# Machine-learning estimates for possibly hypothetical materials (not first-principles results)

Calculations on Cu3Ir2Zn8 (space group R3) with ML-r²SCAN yield an interband ε2 (0.75 eV) of 60.
With ML-r²SCAN, we obtain for MgSc2C (space group P63/mmc) an interband ε2 (0.75 eV) of 33.2.
With ML-r²SCAN, we obtain for Tm2Hf4AlGe5Pt2 (space group Cm) an interband ε2 (0.75 eV) of 29.8.
Calculations on NiZrPt (space group P4/nmm) with ML-r²SCAN yield an interband ε2 (0.75 eV) of 36.8.
With ML-r²SCAN, we obtain for YCuZn (space group Imm2) an interband ε2 (0.75 eV) of 61.
Calculations on Be6CuSn (space group P4/mmm) with ML-r²SCAN yield an interband ε2 (0.75 eV) of 32.1.
With ML-r²SCAN, we obtain for SrCaCd4 (space group P312) an interband ε2 (0.75 eV) of 46.7.
Calculations on La2Pd6Si (space group R-3m) with ML-r²SCAN yield an interband ε2 (0.75 eV) of 29.8.
With ML-r²SCAN, we obtain for Fe6CuZn (space group C2/m) an interband ε2 (0.75 eV) of 39.0.
With ML-r²SCAN, we obtain for U2ZrPd3 (space group Cmmm) an interband ε2 (0.75 eV) of 54.
Calculations on Sr3Pd3AlH12 (space group R-3m) with ML-r²SCAN yield an interband ε2 (0.75 eV) of 12.5.
Calculations on CaFeGa3 (space group Pm-3m) with ML-r²SCAN yield an interband ε2 (0.75 eV) of 21.2.
Calculations on CaLaRh2Al4 (space group Amm2) with ML-r²SCAN yield an interband ε2 (0.75 eV) of 44.1.
Calculations on Sr2GaSc3 (space group Cm) with ML-r²SCAN yield an interband ε2 (0.75 eV) of 35.6.
Calculations on Zr2Rh3In2 (space group C2/m) with ML-r²SCAN yield an interband ε2 (0.75 eV) of 33.7.
Calculations on CaHf4Sc4N7 (space group Cm) with ML-r²SCAN yield an interband ε2 (0.75 eV) of 33.8.